{"compound": "Bi₃AsSe₃", "space_group": "P2₁/m, No. 11", "method": "ML-r2SCAN and r2SCAN+rVV10", "high-frequency dielectric constant": 29}
{"compound": "Fe₂Ni₃Mg₆O₁₂", "space_group": "P-3m1, No. 164", "method": "ML-HSEsol", "high-frequency dielectric constant": 3.9}
{"compound": "Zn₂NiO₃", "space_group": "P1, No. 1", "method": "ML-r2SCANh", "high-frequency dielectric constant": 4.2}
{"compound": "NiMgO₂", "space_group": "P6/m, No. 175", "method": "ML-HSE06", "high-frequency dielectric constant": 3.7}
{"compound": "SrLaMnNbO6", "space_group": "P21", "method": "ML-HSE06", "high-frequency dielectric constant": 4.5}
{"compound": "MoBiO₄Br", "space_group": "C2/m, No. 12", "method": "ML-r2SCAN", "high-frequency dielectric constant": 4.3}
{"compound": "BaCa₂V₂O₈", "space_group": "P2₁, No. 4", "method": "ML-HSE06", "high-frequency dielectric constant": 3.3}
{"compound": "LiCoP2N4", "space_group": "P1", "method": "ML-HSE06", "high-frequency dielectric constant": 5.2}
{"compound": "CuInClO₂", "space_group": "Pmmn, No. 59", "method": "ML-HSE06", "high-frequency dielectric constant": 3.9}
{"compound": "ZnMg₂O₃", "space_group": "Imm2, No. 44", "method": "ML-r2SCAN", "high-frequency dielectric constant ε_∞ (r2SCAN)": 3.2}
{"compound": "AlAgK₂Sb₂", "space_group": "Ibam, No. 72", "method": "ML-r2SCANh", "high-frequency dielectric constant": 8}
{"compound": "TiHf7O16", "space_group": "P-1", "method": "ML-r2SCAN", "high-frequency dielectric constant": 4.8}
{"compound": "CaGeYO₅", "space_group": "C2/c, No. 15", "method": "ML-HSE06", "high-frequency dielectric constant": 3.3}
{"compound": "Au3TeO3Cl", "space_group": "R3m", "method": "ML-r2SCAN", "high-frequency dielectric constant": 5.9}
{"compound": "AlMg₃Li₃P₄", "space_group": "F-43m, No. 216", "method": "ML-r2SCAN", "high-frequency dielectric constant ε_∞ (r2SCAN)": 6.4}
{"compound": "BiAl₃Pb₂Sb₄", "space_group": "R3m, No. 160", "method": "ML-r2SCAN", "high-frequency dielectric constant ε_∞ (r2SCAN)": 16}